Surrogate-model predictions

* baddeleyite-type hafnia, Cu in an interstitial position paired with Cu in an interstitial position (Cu_i–Cu_i): ML-predicted DFT-HSE06 binding energy E_b for Cu_i^•• + Cu_i^•• -> (Cu_i–Cu_i)^•••• (energy released on pairing) -0.65 eV
* 4H-SiC [P63mc], Al on Si's site next to Re on Si's site: ML-predicted DFT-HSE06 binding energy E_b for p-type limit, E_F = E_v (energy released on pairing) 1.07 eV
* monoclinic gallium(III) oxide, substitutional Mo on the Ga site paired with a Ga interstitial (Mo_Ga–Ga_i): ML-DFT-HSE06 binding energy E_b for neutral pair from neutral constituents (energy released on pairing) 0.76 eV
* carbon (C) [Fd-3m], Ba interstitial migration, diamond-cubic, 2+ charge state: ML-estimated DFT-HSE06 migration barrier 2.93 eV
* magnesia (MgO), substitutional B on the Mg site paired with Ni in an interstitial position (B_Mg–Ni_i): estimated DFT-HSE06 binding energy E_b for n-type limit, E_F = E_c (energy released on pairing) 2.22 eV
* wurtzite BeO [P63mc], B on Be's site next to Nb on Be's site: surrogate DFT-HSE06 binding energy E_b for neutral pair from neutral constituents (energy released on pairing) 2.47 eV
* alpha-quartz silicon dioxide [P3_221], substitutional Zn on the Si site paired with K in an interstitial position (Zn_Si–K_i): ML-estimated DFT-HSE06 binding energy E_b for p-type limit, E_F = E_v (energy released on pairing) 0.53 eV
* HZO (HfZrO4) [Pc], substitutional Sc on the Zr site paired with substitutional W on the Zr site (ScZr–WZr), atomically ordered alloy: ML-predicted DFT-HSE06 (remark: shallow levels aren't counted) (2−/4−) transition level above the valence band 5.17 eV
* wurtzite ZnO, Cu on Zn's site next to K on Zn's site: ML-estimated DFT-HSE06 binding energy E_b for Cu_Zn^• + K_Zn′ -> (Cu_Zn–K_Zn)^× (energy released on pairing) 0.75 eV
* hexagonal lanthana [P-3m1], substitutional Li on the La site paired with substitutional Sc on the La site (LiLa–ScLa): estimated DFT-HSE06 binding energy E_b for Li_La^× + Sc_La^× -> (Li_La–Sc_La)^× (energy released on pairing) 0.49 eV
* zinc-blende GaAs [F-43m], vacancy of Ga next to interstitial Cl: ML-estimated DFT-HSE06 binding energy E_b for V_Ga′ + Cl_i^• -> (V_Ga–Cl_i)^× (energy released on pairing) 1.8 eV
* anatase titania, substitutional Sr on the Ti site paired with Co in an interstitial position (Sr_Ti–Co_i): ML-predicted DFT-HSE06 binding energy E_b for Sr_Ti′′ + Co_i^• -> (Sr_Ti–Co_i)′ (energy released on pairing) 0.29 eV
* monoclinic ZrO2 [P21/c], Ge on Zr's site next to interstitial N: surrogate DFT-HSE06 binding energy E_b for Fermi level at the host's own trapped hole's level (energy released on pairing) 1.51 eV
* CuAu-type InGaAs2, substitutional Si on the Ga site paired with Li in an interstitial position (Si_Ga–Li_i), atomically ordered alloy: estimated DFT-HSE06 binding energy E_b for Si_Ga^• + Li_i^• -> (Si_Ga–Li_i)^•• (energy released on pairing) -0.37 eV
* 2H-tungsten diselenide, substitutional Cu on the W site paired with substitutional Nb on the W site (CuW–NbW): surrogate DFT-HSE06 binding energy E_b for Cu_W′ + Nb_W′ -> (Cu_W–Nb_W)′′ (energy released on pairing) -0.26 eV
* aluminum nitride (AlN), V_Al-mediated Sb_Al diffusion, 1- charge state: ML-estimated DFT-r2SCAN migration barrier 3 eV